A fitted model's guesses for real and hypothetical materials (not simulated directly):

Calculations on KCrHfS4 (space group P2/m) with ML-r2SCAN+rVV10, without spin-orbit coupling, averaged at 300 K, over all directions yield an average effective mass of holes of 0.93 m0. With ML-r2SCAN+U, we obtain for MgNiTi3O8 (space group R-3m) an effective mass of holes of 4.1 m0. Calculations on C9H21P (space group P-1) with ML-r2SCAN+rVV10 yield an effective mass of holes of 7.3 m0. With ML-r2SCAN meta-GGA, we obtain for CaSn2F6 (space group C2/c) an effective mass of holes of 2.35 m0. Calculations on CaScPoH3Ir (space group P1) with ML-r2SCAN meta-GGA yield an effective mass of holes of 0.74 m0. With ML-r2SCAN+rVV10, we obtain for Rb3CaCl5 (space group I4/mcm) an effective mass of holes of 4.4 m0. With ML-HSE06 + spin-orbit coupling, we obtain for GeS (space group Fm-3m) an effective mass of holes of 0.122 m0. With ML-r2SCAN meta-GGA, we obtain for Y2MoSiO8 (space group I-4) an effective mass of holes of 4.9 m0.